## monoclinic Ge(SeO4)2 (space group C2/c, #15)
ML-DD-r2SCANH with spin-orbit coupling results
predicted bandgap: 7.01 eV

## Cs4BaI6 (space group R-3c)
ML-HSE results
predicted bandgap: 4.88 eV

## tetragonal CsAsTe (space group I-4, #82)
ML-DD-RSH-CAM with spin-orbit coupling results
predicted bandgap: 2.14 eV

## triclinic Ba2TbHI4Br2 (space group P-1, #2)
ML-HSE results
remark: 4f levels left out
predicted bandgap: 4.05 eV

## triclinic Na6Ge2O7 (space group P-1, #2)
ML-DD-r2SCANH with spin-orbit coupling results
predicted bandgap: 7.06 eV

## C10H11PtN2O2Te (space group P-1)
ML-HSE results
predicted bandgap: 2.52 eV

## K2Ti5O11 (space group C2/m)
ML-HSE results
predicted bandgap: 4.51 eV

## tetragonal CaHfZrO5 (space group I41/acd, #142)
ML-GW (G0W0@r2SCAN) results
predicted bandgap: 6.41 eV

## orthorhombic Sr2Sn (space group Pnma, #62)
ML-G0W0 with spin-orbit coupling results
predicted bandgap: 0.68 eV

## monoclinic TlSbBr4 (space group C2/c, #15)
ML-HSE results
predicted bandgap: 3.10 eV

## tetragonal Ac2RuO5 (space group I4/m, #87)
ML-HSE results
predicted bandgap: 1.86 eV

## tetragonal CsH4F5 (space group I41/a, #88)
ML-HSE results
predicted bandgap: 9.69 eV

## monoclinic Zn3UN4 (space group P2/c, #13)
ML-HSE results
predicted bandgap: 2.31 eV

## monoclinic Li2BeB2O5 (space group C2/c, #15)
ML-HSE results
predicted bandgap: 7.73 eV

## cubic Al8As7P (space group F-43m, #216)
an ML model of an optimally tuned hybrid with spin-orbit coupling results
predicted bandgap: 2.23 eV

## tetragonal Cs4CdIn2Zn20 (space group P42/mmc, #131)
ML-HSE results
predicted bandgap: 0.00 eV

## monoclinic Au5In2Zn (space group Cm, #8)
ML-HSE results
predicted bandgap: 0.00 eV

## monoclinic ScAlTeO2 (space group C2/m, #12)
ML-HSE06+D3 results
predicted bandgap: 1.69 eV

## trigonal BiZrSbO6 (space group P-31c, #163)
ML-GW (G0W0@r2SCAN) results
predicted bandgap: 3.85 eV

## rhombohedral Ca12H18MoN6O3 (space group R-3, #148)
ML-HSE results
predicted bandgap: 2.29 eV

## tetragonal Ir3RhAu2 (space group P4/mmm, #123)
ML-HSE results
predicted bandgap: 0.00 eV

## rhombohedral ScGaO3 (space group R-3c, #167)
ML-HSE results
predicted bandgap: 5.80 eV

## rhombohedral Ir3O6S2 (space group R-3, #148)
ML-HSE results
predicted bandgap: 0.00 eV

## triclinic Hf2Al3VNi2O13 (space group P-1, #2)
ML-HSE results
predicted bandgap: 2.78 eV

## orthorhombic TlLiZrF6 (space group Immm, #71)
ML-HSE results
predicted bandgap: 6.66 eV

## triclinic Hg3MoO6 (space group P-1, #2)
ML-GW (G0W0@r2SCAN) results
predicted bandgap: 2.55 eV

## orthorhombic SrCaMgSbAs (space group Cmc21, #36)
ML-HSE results
predicted bandgap: 1.40 eV

## orthorhombic Rb2CdGeS4 (space group Pca21, #29)
ML-G0W0 with spin-orbit coupling results
predicted bandgap: 4.20 eV

## tetragonal Ba16MnHf7Se32 (space group P4/mmm, #123)
ML-PBE0 results
predicted bandgap: 0.85 eV

## cubic AuIn5S8 (space group F-43m, #216)
ML-GW (G0W0@r2SCAN) results
predicted bandgap: 0.58 eV

## orthorhombic SrLaCuSe3 (space group Pnma, #62)
ML-HSE results
predicted bandgap: 1.90 eV

## tetragonal La4WSe3 (space group I4/mmm, #139)
ML-HSE results
predicted bandgap: 0.00 eV